Estimates for ideal, clean interfaces

surrogate r2SCAN+rVV10 run on YMg(100) [Pm-3m] on a Ba3SnO(110) [Pm-3m] substrate finished: work of separation = 0.86 J/m2
surrogate r2SCAN+rVV10 run on CdTe(110) [F-43m] on a BN(110) [F-43m] substrate finished: work of separation = 0.26 J/m2
surrogate r2SCAN+rVV10 run on TiAl3(001) [I4/mmm] on a TiC(100) [Fm-3m] substrate finished: work of separation = 2.91 J/m2
surrogate r2SCAN+rVV10 run on In(110) [I4/mmm] on a ZrS(001) [P4/nmm] substrate finished: work of separation = 0.58 J/m2
surrogate r2SCAN+rVV10 run on Ge(100) [Fd-3m] on an AlP(100) [F-43m] substrate finished: work of separation = 1.58 J/m2
surrogate r2SCAN+rVV10 run on V5Si3(110) [I4/mcm] on a Si3Ge(112) [P-4m2] [diamond structure (110)] substrate (remark: this method failed a lab check: work of separation) finished: work of separation = 3.38 J/m2
surrogate r2SCAN+rVV10 run on Pnma TiSi(210) on Fm-3m La(111) finished: work of separation = 2.37 J/m2
surrogate r2SCAN+rVV10 run on ZrB2(0001) [P6/mmm] on a Li(110) [Im-3m] substrate finished: work of separation = 3.68 J/m2
surrogate r2SCAN+rVV10 run on Nb3Te(110) [Pm-3n] on a Rh2P(110) [Fm-3m] substrate finished: work of separation = 4.45 J/m2
surrogate r2SCAN+rVV10 run on NaMgF3(001) [Pnma] on an AlAs(100) [F-43m] substrate finished: work of separation = 0.75 J/m2
surrogate r2SCAN+rVV10 run on SrMg(110) [Pm-3m] on a ZnAl2S4(110) [Fd-3m] substrate (remark: this method failed a lab check: work of separation) finished: work of separation = 1.2 J/m2
surrogate r2SCAN+rVV10 run on K(110)/NbB(010) (remark: this method has passed no lab check, and failed one on pairs that react) finished: work of separation = 0.74 J/m2
surrogate r2SCAN+rVV10 run on NbIr3(111) [Pm-3m] on an YGe3(010) [Cmcm] substrate finished: work of separation = 3.99 J/m2
surrogate r2SCAN+rVV10 run on P4/nmm PaAs2(001) on Fm-3m ScSb(100) finished: work of separation = 1.67 J/m2
surrogate r2SCAN+rVV10 run on LuIr2(110) [Fd-3m] on a Ru2Si(100) [Pnma] substrate finished: work of separation = 5.08 J/m2
surrogate r2SCAN+rVV10 run on Al(110) [Fm-3m] on a LiH(100) [Fm-3m] substrate (remark: this method failed a lab check: work of separation) finished: work of separation = 0.46 J/m2